Estimated by a model fitted to DFT

InGaZnO4 in P2/m, substitutional Fe on the Zn site paired with a single Li atom replacing Ga at nearest-neighbour distance, an ordered alloy by ML-HSE06 => energy released by the reaction Fe_Zn(+1) + Li_Ga(+1) → Fe_Zn–Li_Ga(+2) 0.18 eV
zinc-blende GaSb, complex of one C atom in place of a host Sb atom and Be on the Ga sublattice at nearest-neighbour separation by estimated HSE06 => binding energy for Be_Ga(-1) + C_Sb(-1) → Be_Ga–C_Sb(-2) -0.45 eV
MgO in Fm-3m, 1NN complex of an empty O lattice site with Hf substituting for Mg by ML-estimated HSE06 => charge-neutral pair binding energy 0.94 eV
SiGe, ordered as zinc blende (the real alloy is random), complex of a V_Si vacancy and a Na atom at an interstitial site by surrogate HSE06 => binding energy (positive if they attract) (v_Si(0) + Na_i(+1) → v_Si–Na_i(+1)) 0.45 eV
diamond (C), O_C-F_i pair by estimated HSE06 => binding energy of the 0 complex 3.76 eV
θ-Al2O3, Y_Al substitution next to interstitial Be by ML-predicted HSE06 => pair binding energy at total charge +2 0.22 eV
c-Si, P on the Si sublattice immediately neighbouring a single Mn interstitial by surrogate HSE06 => charge-neutral pair binding energy 0.38 eV
β-Ga2O3, As on Ga's site next to interstitial Li by surrogate HSE06 => binding energy with pair and constituents neutral 0.19 eV
zinc-blende GaP in F-43m, 1NN complex of one As atom in place of a host Ga atom with Ni substituting for Ga by ML-HSE06 => pair binding energy (As_Ga(0) + Ni_Ga(-1) → As_Ga–Ni_Ga(-1)) 0.15 eV
hexagonal GaN, complex of As at a site normally held by N and the Cl_N substitutional defect at nearest-neighbour separation by ML-predicted HSE06 => binding energy at E_F = mid-gap 0.03 eV
In0.5Ga0.5As, with In and Ga in alternate (001) planes (the real alloy is mostly random), first-neighbour pair formed by the La_Ga substitutional defect and Cu on the In sublattice by ML-estimated HSE06 => binding energy (positive if they attract) (between neutral defects) 0.36 eV
zinc-blende ZnSe, 1NN complex of the Ga-on-Zn substitution with Cd occupying one Zn site by ML-HSE06 => binding energy with the Fermi level at mid-gap 0.11 eV